| compound | symmetry | case | functional | result |
|---|---|---|---|---|
| NiMnP4O12 | C2/c | - | ML-r2SCAN+U | energy of the next same-spin conduction band above the lowest conduction band 0.0 eV |
| BaNiPtSn2 | P4/nmm | neutral Pt vacancy, Pt-rich | ML-r2SCAN | unrelaxed formation energy E_f 1.6 eV |
| C16H14CuIN2S3 | P-1 | - | ML-r2SCAN | r2SCAN band gap before spin-orbit correction 1.8 eV |
| N2SeS2 | C2/m, no. 12 | - | ML-r2SCAN with spin–orbit coupling | k-linear conduction-band spin-splitting coefficient 0.000 eV Å |
| Pd2Ru3Nb3 | Pmmm, no. 47 | - | ML-r2SCAN | ωp,max 5.6 eV |
| Al4Hf3MgCa2 | P-4m2, no. 115 | - | ML-r2SCAN | localised surface plasmon Q factor (−ε1/ε2) for 633 nm light 0.1 |
| GaSr2SbO6 | C2/m, no. 12 | - | ML-r2SCAN+U shifted to the HSE06 gap | νd 35 |
| Si4Ge8Mo4PdPt7 | Cm, no. 8 | - | ML-r2SCAN | density ρ 11 g/cc |
| V12GaCu3 | I4/mmm | - | ML-r2SCAN | imaginary part of the dielectric constant due to interband transitions at 2 eV 27 |
| Sn3V2Nb2Ge3 | Ibam, no. 72 | - | ML-r2SCAN | imaginary dielectric function ε2(633 nm) 24 |
| AgGa2NaSeS3 | I-4, no. 82 | - | ML-r2SCAN | electronic polarizability 26 Å³ per formula unit |
| VCu2TcSBr7 | P21 | - | ML-r2SCAN | magnetization M 0.00 μB per atom |
| As2O3F4 | Pcca, no. 54 | - | ML-r2SCAN | r2SCAN band gap before spin-orbit correction 3.8 eV |
| W3Te2S4 | C2/c, no. 15 | - | ML-r2SCAN | r2SCAN band gap before spin-orbit correction 0.5 eV |
| hexagonal CaP(10-10)/cubic CdS(110) interface | - | - | ML-r2SCAN+rVV10 | closest atomic contact across the interface 2.5 Å |
| Y2TlKTe4 | P-6m2, no. 187 | - | ML-r2SCAN+rVV10 | m*_DOS,h 0.5 mₑ |
| YMg4Pd15 | P4/mmm | - | ML-r2SCAN | average interband ε₂ between 800 and 2500 nm 31 |
| Pd3Sr2O8 | C2/m, no. 12 | - | ML-r2SCAN | r2SCAN band gap before spin-orbit correction 1.2 eV |
| FeAl2Ti8C6 | P-3m1, no. 164 | - | ML-r2SCAN | reflectivity at 450 nm 47 % |
| In12NiCe4 | P-6m2, no. 187 | - | ML-r2SCAN | imaginary part of the dielectric constant due to interband transitions at 1 eV 48 |
| Ga4Ni4Nb4Ta | I4/m, no. 87 | - | ML-r2SCAN | mean sound velocity vm 3.4 km/s |
| MgZr2 | I4/mmm | - | ML-r2SCAN | phonon band center 158 cm-1 |
| Ir3Co3In4TiHf | Imm2, no. 44 | - | ML-r2SCAN | atomization energy per atom with SOC 4.7 eV per atom |
| AlMg2B6 | Pbam, no. 55 | - | ML-r2SCAN | unscreened Drude plasma energy 5.1 eV |